Estimated by a model fitted to DFT

SiC (space group P6_3mc), diffusion of the Ba_C-v_C complex, 4H, q = +2; ML-estimated r²SCAN; migration barrier 4.65 eV